Estimates, from a fitted model

As discussed, the ML-estimated thermal conductivity of Ga₃Eu₂Rb₆K₃F₂₂ is 0.010 W/(cm K).